Estimates, from a fitted model

Columns: ML-estimated longitudinal sound velocity [km s⁻¹]; ML-estimated volume per atom [Å^3]; ML-estimated bulk modulus [GPa]
Mg6 Nd6 S2 Se13: 4.26, 24, 59
NaCl₀.₅Br₀.₅ (Fm-3m): 3.81, 25, 23.1
Al1 Li3 Sb2 (P-3m1): 4.41, 21, 35.8
Ag₂Se₀.₉₈S₀.₀₂: 3.11, 20, 67
Be1 Cs4 P2: 2.56, 40, 15.7
Ir1 S1 Ti2: 5.5, 15.2, 183
SrFe₁.₄Mn₀.₆As₂: 4.27, 19.9, 58
Sm6Mn23: 4.46, 16.9, 78